Surrogate-model predictions for real and hypothetical materials:

Sc2PtSn (P21/m) / ML-r2SCAN+rVV10 / predicted E_gap: 0.0 eV
Na3Tl21VInCo2 (P4/mmm) / ML-r²SCAN / predicted E_gap: 0.0 eV
Li2ThAl2Cu6Pt3 (P2/m) / ML-r²SCAN / predicted E_gap: 0.0 eV
AlCs10O5 (Pnnm, no. 58) / ML-r2SCAN+rVV10 / predicted E_gap: 0.0 eV
BaSrPd4F12 (P3221) / ML-r²SCAN / predicted E_gap: 1.5 eV
CuAs2P (I-42d, no. 122) / ML-r2SCAN+rVV10 / predicted E_gap: 0.1 eV
NbTaGe2As6 (Imm2, no. 44) / ML-r2SCAN+rVV10 / predicted E_gap: 0.0 eV
Cr4La6SeS2N5 (C2/m, no. 12) / ML-r²SCAN / predicted E_gap: 0.0 eV